None of the values below was calculated or measured; each is a machine-learned estimate of what the named method would yield. Some random noise has been added.

Within the surrogate HSE06 approximation, the binding energy (positive if they attract) (between neutral defects) for a complex of a vacant Hf site and Sc incorporated on the Si sublattice in HfSiO₄ (I4₁/amd, #141) takes the value 1.91 eV.
For Zr (0001) on TiSi (110) with 1/2 ML of Cl where the two meet (remark: not checked against measurements), surrogate r2SCAN gives the film-substrate work of separation (including relaxation, with the impurity remaining on the surface where it is more stable) as 0.88 J/m².
Within surrogate r2SCAN, the segregation energy (energy change on moving the dopant from inside the semiconductor to its most stable interface site) for Zn substituting for Si located at the Si (100)/Eu boundary (remark: an idealized interface) comes to about -1.8 eV.
At the surrogate r2SCAN level, the interfacial dopant segregation energy for vanadium at an interstitial site sitting between the CaAl2 film and the Si (111) surface (remark: an idealized interface) is about -1.1 eV.
The surrogate HSE06 number for the binding energy of the complex (> 0 is attractive) for neutral defects of C on S's site next to interstitial Ni in zinc-blende ZnS (F-43m) is 4.2 eV.
Note that the surrogate HSE06 E_bind (positive means attraction) for neutral defects for the Cr–O complex (Cr(Ge)–O(i)) in rutile germanium dioxide (P4_2/mnm) is about 1.2 eV.
Using surrogate HSE06, we find that the pair binding energy for neutral pair from neutral constituents (energy cost of separating the pair) for a pair made of S at an interstitial site and a Bi-on-O substitution in rutile TiO₂ (P4₂/mnm) is 1.6 eV.
Property: work of separation (relaxed separated slabs minus the joined interface, per unit area, with the impurity on its preferred side); system: Tl (0001) bonded to PtSi (011) with 2.6e14 N atoms per square centimetre in between (remark: this method has passed no lab check, and failed one on pairs that react); surrogate r2SCAN+rVV10 value: 1.6 J/m².
For a hydrogen interstitial neighboring substitutional lithium (H_i–Li_Ge) in Ge (germanium), the surrogate HSE06 binding energy (neutral pair from neutral constituents, positive if bound) is about 1.7 eV.
Surrogate r2SCAN predicts the segregation energy (minimum dopant energy over interface sites minus its energy within the semiconductor) for a single Pt interstitial in the interfacial region of LaSi (FeB type)/Ge (100) (remark: an idealized interface) to be -2.5 eV.
The surrogate HSE06 value of the binding energy (positive if they attract) (between neutral defects) for C replacing O adjacent to Bi replacing O in alpha-quartz SiO2 (P3_221, no. 154) is 2.5 eV.
Question: For interstitial vanadium complexed with a Ta substitutional in diamond cubic Si, what is the binding energy (energy released on pairing) for neutral pair from neutral constituents in surrogate HSE06? Answer: 2.2 eV.
Our surrogate r2SCAN estimate of the bulk-to-interface transfer energy (dopant energy at the best interface site minus that in the semiconductor) for an extra Al atom between lattice sites at the junction of HfH2 and Si (100) (remark: an idealized interface) is about -2.0 eV.
Going by surrogate r2SCAN, the energy of segregation (dopant at the optimal interface site minus dopant in the semiconductor) for PtIn2 (relaxed from COD 9009697) on Si (100) with the Ru interstitial at the interface (remark: an idealized interface) should be -1.8 eV.
The table lists the surrogate HSE06 pairing energy for neutral pair from neutral constituents (> 0 is attractive) for a Ru–W defect pair (RuGe–WGe) in α-Ge as about 1.26 eV.
For a layer of Mo (110) on a substrate of baddeleyite-structured HfO2 (111) with 8.2 atoms/nm² of F sandwiched between them (remark: not checked against measurements), the relaxed work of separation (impurity left on the energetically preferred surface) at the surrogate r2SCAN level of theory is 1.1 J/m².
If you need the best-site segregation energy (interface minus semiconductor interior) for the Y2Zr2O7/Si3Ge (001) interface with Sc at an interstitial site (remark: an idealized interface; a learned potential made the glass), surrogate r2SCAN gives -3.0 eV.
Here the E_bind (energy released on pairing) for neutral defects for the (Ge_Si + Bi_Si) complex in diamond cubic Si is given by surrogate HSE06 as 0.19 eV.
